A machine-learned model estimated all of the following values to approximate the stated functional; they are not calculations or measurements. Some random noise has been added.

For the TiC (rock salt)/Si(111) interface with interstitial Li (remark: an idealized interface), ML-predicted r2SCAN gives the energy of segregation (dopant at the optimal interface site minus dopant in the semiconductor) as about -0.4 eV.
Within the ML-predicted r2SCAN approximation, the minimum segregation energy (interface minus semiconductor interior, at the most favourable site) for an interface between Rh2Sb and Si(001) containing Ni at an interstitial site (remark: an idealized interface) takes the value about -1.5 eV.
Within ML-predicted r2SCAN, the solute segregation energy (energy with the dopant at its preferred interface site less that with it in the semiconductor) for a substitutional Mg atom placed at the TiSi-on-Ge(110) interface (remark: an idealized interface) comes to about -1.7 eV.
The ML-predicted r2SCAN functional places the segregation energy (negative when the best interface site is more stable than a site inside the semiconductor) for the C interstitial at the SiGe(001) face beneath a layer of Pt2Si (remark: an idealized interface) at -0.62 eV.
Within ML-predicted r2SCAN, the interface segregation energy for BaSi6 on Si(001) with interstitial Co at the interface (remark: an idealized interface) comes to -0.6 eV.
The ML-predicted r2SCAN functional places the segregation energy (dopant energy at the best interface site minus that inside the semiconductor) for vanadium at an interstitial site where YGa6 meets Si(111) (remark: an idealized interface) at about -1.8 eV.
Note on an interface between PtTe2 (relaxed from COD 1537197) and Si(110) containing one Be atom in place of a host Si atom (remark: an idealized interface): segregation energy (negative when the best interface site is more stable than a site inside the semiconductor) with ML-predicted r2SCAN is about -1.4 eV.
Evaluating the interface segregation energy for Li at an interstitial site at the interface of Ge(110) with an overlayer of TaGe2 (remark: an idealized interface) with ML-predicted r2SCAN gives -0.9 eV.
The table lists the ML-predicted r2SCAN bulk-to-interface segregation energy for an interstitial Zn atom at the Si(110) face beneath a layer of NiB (remark: an idealized interface) as -1.9 eV.
ML-predicted r2SCAN dopant segregation energy for a single Bi atom replacing Ge at the interface that Ge(001) forms with PdCu (remark: an idealized interface): -1.23 eV.
The ML-predicted r2SCAN result for the interfacial segregation energy of an interface between Cd and SiGe(110) containing N on a host lattice site (remark: an idealized interface) is about -1.87 eV.
